Machine-learning estimates for possibly hypothetical materials (not simulated directly).

When Ti26Te74 glass (at.%) is calculated with ML-r2SCAN+rVV10 (remark: a learned potential made the glass), the formation energy is -0.3 eV/atom.

We ran ML-r2SCAN+rVV10 on GeO2–SiO2–ZnO glass (59 mol% GeO2, 29 mol% SiO2, 12 mol% ZnO) (remark: a learned potential made the glass) and found that its formation energy is -2.1 eV/atom.

We ran ML-r2SCAN+rVV10 on amorphous P56La44 oxide (remark: a learned potential made the glass) and found that its formation energy is -3.1 eV/atom.

When amorphous P36Pd32Si32 oxynitride with 67% N is calculated with ML-r2SCAN+rVV10 (remark: a learned potential made the glass), the formation energy is -1.2 eV/atom.

We ran ML-r2SCAN+rVV10 on amorphous B63H37 at 2.187 g/cm³ (remark: a learned potential made the glass) and found that its formation energy is 0.2 eV/atom.

When Ge26Sb4Te70 glass (at.%) is calculated with ML-r2SCAN+rVV10 (remark: a learned potential made the glass), the formation energy is 0.1 eV/atom.

When non-crystalline Ni46Fe26B28 (at.%) is calculated with ML-r2SCAN meta-GGA (remark: a learned potential made the glass), the formation energy is -0.1 eV/atom.

We ran ML-r2SCAN+rVV10 on La0.8Mg0.12Sr0.08O0.7N0.47 glass (remark: a learned potential made the glass) and found that its formation energy is -2.5 eV/atom.

When In2O3–SiO2 glass (92.3 mol% In2O3, 7.7 mol% SiO2) is calculated with ML-r2SCAN+rVV10 (remark: a learned potential made the glass), the formation energy is -1.8 eV/atom.

When amorphous P52Si38Sc10 oxynitride with 50% N is calculated with ML-r2SCAN+rVV10 (remark: a learned potential made the glass), the formation energy is -1.8 eV/atom.

We ran ML-r2SCAN+rVV10 on amorphous Hf59Ga29B12 oxide (remark: a learned potential made the glass) and found that its formation energy is -3.1 eV/atom.

We ran ML-r2SCAN+rVV10 on PbO–BaO–TeO2 glass (62 mol% PbO, 31 mol% BaO, 7 mol% TeO2) (remark: a learned potential made the glass) and found that its formation energy is -1.7 eV/atom.

We ran ML-r2SCAN+rVV10 on ZnO–Ga2O3–GeO2 glass (82.8 mol% ZnO, 7.5 mol% Ga2O3, 9.7 mol% GeO2) (remark: a learned potential made the glass) and found that its formation energy is -1.7 eV/atom.

We ran ML-r2SCAN+rVV10 on amorphous C54H25W21 at 3.063 g/cm³ (remark: a learned potential made the glass) and found that its formation energy is 0.4 eV/atom.

We ran ML-r2SCAN+rVV10 on In2O3–WO3–ZnO glass (47.1 mol% In2O3, 38.2 mol% WO3, 14.7 mol% ZnO) (remark: a learned potential made the glass) and found that its formation energy is -1.9 eV/atom.

We ran ML-r2SCAN+rVV10 on Bi28Te28S44 glass (at.%) (remark: a learned potential made the glass) and found that its formation energy is -0.1 eV/atom.

We ran ML-r2SCAN+rVV10 on ZrO2–P2O5 glass (75 mol% ZrO2, 25 mol% P2O5) (remark: a learned potential made the glass) and found that its formation energy is -3.2 eV/atom.

When SiO2–WO3 glass (68 mol% SiO2, 32 mol% WO3) is calculated with ML-r2SCAN+rVV10 (remark: a learned potential made the glass), the formation energy is -2.6 eV/atom.

We ran ML-r2SCAN+rVV10 on CaO–K2O–Na2O–B2O3 glass (72.6 mol% CaO, 16.6 mol% K2O, 7 mol% Na2O, 3.8 mol% B2O3) (remark: a learned potential made the glass) and found that its formation energy is -2.5 eV/atom.

When Ge0.58Si0.42O0.63N0.91 glass is calculated with ML-r2SCAN+rVV10 (remark: a learned potential made the glass), the formation energy is -1.2 eV/atom.

When HfO2-SiO2 glass (molar ratio 96:4) is calculated with ML-r2SCAN+rVV10 (remark: a learned potential made the glass), the formation energy is -3.7 eV/atom.

When Si0.74Te0.26O1.22N0.52 glass is calculated with ML-r2SCAN+rVV10 (remark: a learned potential made the glass), the formation energy is -2.0 eV/atom.

We ran ML-r2SCAN+rVV10 on Co52C48 glass (at.%, density 2.356 g/cm³) (remark: a learned potential made the glass) and found that its formation energy is 0.5 eV/atom.

When As33Se35S32 glass (at.%) is calculated with ML-r2SCAN+rVV10 (remark: a learned potential made the glass), the formation energy is 0.0 eV/atom.

When Ta19Ge48S33 glass (at.%) is calculated with ML-r2SCAN+rVV10 (remark: a learned potential made the glass), the formation energy is -0.3 eV/atom.

When Y2O3–ZrO2 glass (39.9 mol% Y2O3, 60.1 mol% ZrO2) is calculated with ML-r2SCAN+rVV10 (remark: a learned potential made the glass), the formation energy is -3.8 eV/atom.

When non-crystalline Fe84Ni3B13 (at.%) is calculated with ML-r2SCAN meta-GGA (remark: a learned potential made the glass), the formation energy is 0.1 eV/atom.

When SnO2–WO3–ZnO glass (62 mol% SnO2, 28 mol% WO3, 10 mol% ZnO) is calculated with ML-r2SCAN+rVV10 (remark: a learned potential made the glass), the formation energy is -1.9 eV/atom.

When amorphous Ba29Se51S20 is calculated with ML-r2SCAN+rVV10 (remark: a learned potential made the glass), the formation energy is -1.1 eV/atom.

We ran ML-r2SCAN+rVV10 on Ge2Se53S45 glass (at.%) (remark: a learned potential made the glass) and found that its formation energy is 0.1 eV/atom.

When amorphous Si49K31P20 oxide is calculated with ML-r2SCAN+rVV10 (remark: a learned potential made the glass), the formation energy is -2.7 eV/atom.

We ran ML-r2SCAN+rVV10 on ZnO–Ga2O3–WO3–In2O3 glass (53.5 mol% ZnO, 19.7 mol% Ga2O3, 19.1 mol% WO3, 7.6 mol% In2O3) (remark: a learned potential made the glass) and found that its formation energy is -1.9 eV/atom.